Machine-learning estimates, not calculations

When a Ca_In substitution next to Cu replacing an In atom in bixbyite In2O3 in Ia-3 is calculated with surrogate HSE06, the binding energy (positive if they attract) (between neutral defects) is 0.85 eV.
We ran estimated HSE06 on a Ga_La substitution next to Sn in place of one Al atom in rhombohedral LaAlO3 in R-3c and found that its complex binding energy for total charge +2 is 0.11 eV.